Output of a DFT surrogate for possibly hypothetical materials (not calculations):

| Formula | Space group | Theory | Remark | Result |
|---|---|---|---|---|
| amorphous P2O5-HfO2-Al2O3 (molar ratio 30.8:49.6:19.5) | - | ML-r2SCAN+rVV10 | a learned potential made the glass | formation energy -3.1 eV/atom |
| TiS2/α-In2Se3 monolayer (tetrahedral In down) contact | - | ML-r2SCAN+rVV10 | - | unrelaxed work of separation 0.2 J/m² |
| ScHPO3·H2O | Cc | ML-r2SCAN+U+rVV10 | - | shear modulus 21 GPa |
| Fe2 In1 Ir1 O6 | P-3m1 | ML-r2SCAN and HSE06 | - | static permittivity 17 |